Predictions of a model fitted to DFT for real and hypothetical materials (not first-principles results):

Mn (110) (Pm-3n) by ML-r²SCAN => surface energy per unit area 1.9 J m-2
amorphous germanium-tellurium-selenium (20 at.% Ge, 67 at.% Te and 13 at.% Se) by ML-r2SCAN+rVV10 (remark: a learned potential made the glass) => mass density (ρ) 5.3 g/cm³
Zr in the Al matrix (T = 800 K) by ML-r²SCAN => free energy of solute segregation to grain boundaries -0.4 eV
Al2Fe (100) (P4/mmm) by ML-r²SCAN => workfunction 4.1 eV
amorphous germanium-tellurium-sulfur (36 at.% Ge, 40 at.% Te and 24 at.% S) by ML-r2SCAN+rVV10 (remark: a learned potential made the glass) => mass density (ρ) 4.6 g/cm³
Tb2Ga2Ge4Pd3Au4 (11-20) (R3m) by ML-r²SCAN => workfunction 4.4 eV
Cd2V5Ti2Se5 (C2/m) by ML-r²SCAN => bulk modulus B0 60 GPa
Sr3P2O8 (0001) (R-3m), from the bulk band edges by ML-r²SCAN => VBM depth below vacuum 4.6 eV
RbHoSe2(10-14) (R-3m) covered by La2BiO2(101) (I4/mmm), lattice match 2 by ML-r2SCAN+rVV10 with HSE06 band edges (remark: this method failed a lab check; 4f levels left out) => electron injection barrier 0.7 eV
Sr6P2Pd3Se6S9 (P-1) by ML-r2SCAN and r2SCAN+rVV10 => static dielectric constant κ 12
C11H14Cl2O (P21) by ML-r2SCAN+rVV10 => shear elastic modulus 5 GPa
bilayer TaIrNb3 by ML-r2SCAN+rVV10 (remark: this method failed a lab check) => separation energy per unit area 0.40 J m-2